Estimated by a model fitted to DFT

Task: estimate the surrogate r2SCAN+rVV10 result for a film of NaCl-type KH(100) on scheelite-type SrZnF₄(001).
Answer: work of separation 0.55 J/m²

Task: estimate the surrogate r2SCAN+rVV10 result for I4/mmm Ba2ZrS4(001) on P41212 TeO2(100).
Answer: work of separation 0.68 J/m²

Task: estimate the surrogate r2SCAN+rVV10 result for RuAl(110) on a B-ended Mo₂B(001) substrate (remark: this method has passed no lab check, and failed one on pairs that react).
Answer: work of separation 4.48 J/m²

Task: estimate the surrogate r2SCAN+rVV10 result for a film of tetragonal Y₂BiO₂(001) on hexagonal PtSn(101̄1).
Answer: work of separation 2.82 J/m²

Q: What does surrogate r2SCAN+rVV10 give for P63/mmc Mo2GaC(0001) on P-3m1 CaCd2Sb2(0001) (remark: this method failed a lab check: work of separation)?
A: The work of separation is 2.62 J/m².

Task: estimate the surrogate r2SCAN+rVV10 result for P-6m2 TaN(10-10) on Fm-3m SnF3(110) (remark: this method failed a lab check: work of separation).
Answer: work of separation 1.05 J/m²

Task: estimate the surrogate r2SCAN+rVV10 result for P6/mmm LaCu2(10-11) on Fm-3m Ni(110).
Answer: work of separation 3.48 J/m²

Task: estimate the surrogate r2SCAN+rVV10 result for a film of cubic BaSnO₃(100) on tetragonal Cu₂ZnSiTe₄(001).
Answer: work of separation 0.98 J/m²

Task: estimate the surrogate r2SCAN+rVV10 result for a film of hexagonal WN(101̄2) on hexagonal SrAg₅(101̄0).
Answer: work of separation 2.73 J/m²

Task: estimate the surrogate r2SCAN+rVV10 result for a film of cubic TmAu(100) on cubic LaPb₃(100).
Answer: work of separation 2.34 J/m²

Q: What does surrogate r2SCAN+rVV10 give for a film of B2 NdZn(100) on NaCl-type ThP(100)?
A: The work of separation is 1.8 J/m².

Task: estimate the surrogate r2SCAN+rVV10 result for a film of cubic YN(100) on trigonal GeO₂(101̄1).
Answer: work of separation 1.83 J/m²

Q: What does surrogate r2SCAN+rVV10 give for Ni(001) on a Zr-ended CaZrO₃(010) substrate (remark: this method failed a lab check: a work of adhesion's change between two substrates)?
A: The work of separation is 1.85 J/m².

Task: estimate the surrogate r2SCAN+rVV10 result for a film of hexagonal Zn(0001) on tetragonal CuMnAs(001).
Answer: work of separation 2.47 J/m²

Q: What does surrogate r2SCAN+rVV10 give for a film of SiO₂(001) [P4₁2₁2] on orthorhombic Si₂CN₄(100)?
A: The work of separation is 1.37 J/m².

Task: estimate the surrogate r2SCAN+rVV10 result for a film of full-Heusler Co₂MnGe(100) on cubic Pd₃Sn(100).
Answer: work of separation 4.63 J/m²

Q: What does surrogate r2SCAN+rVV10 give for P42/mnm MoO2(001) on Pnma NiGe(001)?
A: The work of separation is 1.48 J/m².

Q: What does surrogate r2SCAN+rVV10 give for a film of C49 HfGe₂(010) on inverse perovskite Ti₃AlN(110)?
A: The work of separation is 3.81 J/m².

Task: estimate the surrogate r2SCAN+rVV10 result for a film of trigonal Ag₂F(011̄1) on hexagonal Ti(0001).
Answer: work of separation 4 J/m²

Q: What does surrogate r2SCAN+rVV10 give for a film of monoclinic Ti₈Se₃(001) on tetragonal FePt(100)?
A: The work of separation is 4.18 J/m².

Q: What does surrogate r2SCAN+rVV10 give for P63/mmc PtSn(10-10) on P21/c XeF4(10-2) (remark: this method failed a lab check: work of separation)?
A: The work of separation is 3.56 J/m².

Task: estimate the surrogate r2SCAN+rVV10 result for a film of tetragonal Rb₂HgO₂(101) on cubic Ge(110).
Answer: work of separation 0.47 J/m²

Q: What does surrogate r2SCAN+rVV10 give for Pm-3m PdCu3(110) on Fm-3m Au(111)?
A: The work of separation is 2.98 J/m².

Task: estimate the surrogate r2SCAN+rVV10 result for a film of tetragonal Na₂HgO₂(001) on orthorhombic Ca₂SnO₄(101).
Answer: work of separation 0.69 J/m²